Machine-learning estimates, not calculations

Lu(0001) on a Ni3N(11-21) substrate
functional: ML-estimated r2SCAN+rVV10
work of separation: 4.58 J/m²

Fm-3m CdF2(110) on Pmmm KAuO2(011)
functional: ML-estimated r2SCAN+rVV10
work of separation: 0.82 J/m²

MgB2(10-11) on a BaSe(100) substrate
functional: ML-estimated r2SCAN+rVV10
remark: this method failed a lab check: work of separation
work of separation: 0.66 J/m²

Ag2O(110) on an Ag2SO4(011) substrate
functional: ML-estimated r2SCAN+rVV10
work of separation: 1.09 J/m²

SrSi6N8(100) on a B(10-11) substrate
functional: ML-estimated r2SCAN+rVV10
work of separation: 4.89 J/m²

Pnma MoGe2(001) on P42/mnm CoF2(100)
functional: ML-estimated r2SCAN+rVV10
remark: this method failed a lab check: work of separation
work of separation: 0.99 J/m²

c-BN(110) on a ZnRh2O4(110) substrate
functional: ML-estimated r2SCAN+rVV10
work of separation: 1.8 J/m²

Os(0001) on a cubic GeTe(110) substrate
functional: ML-estimated r2SCAN+rVV10
remark: this method failed a lab check: work of separation
work of separation: 2.35 J/m²

Pnma HfSi(001) on Fm-3m Ag(111)
functional: ML-estimated r2SCAN+rVV10
work of separation: 2.28 J/m²

Ca3SnO(110) on an orthorhombic BaTiO3(010) substrate
functional: ML-estimated r2SCAN+rVV10
work of separation: 0.95 J/m²

BaAg2(011) on a KBiS2(10-14) substrate
functional: ML-estimated r2SCAN+rVV10
remark: this method failed a lab check: work of separation
work of separation: 0.8 J/m²

AlB2(0001) on a hexagonal NbN(10-11) substrate
functional: ML-estimated r2SCAN+rVV10
work of separation: 4.12 J/m²

WSi-ended W5Si3(110) (W5Si3 structure) covered by Ca(001)
functional: ML-estimated r2SCAN+rVV10
remark: this method has passed no lab check, and failed one on pairs that react
work of separation: 2.5 J/m²

Fe3Al(100) on a perovskite CaSnO3(010) substrate
functional: ML-estimated r2SCAN+rVV10
remark: this method failed a lab check: work of separation
work of separation: 2.68 J/m²

V3Ge(111) on a LiZn(111) substrate
functional: ML-estimated r2SCAN+rVV10
work of separation: 2.31 J/m²

Pd3B(010) on a MoN(11-20) substrate
functional: ML-estimated r2SCAN+rVV10
work of separation: 3.53 J/m²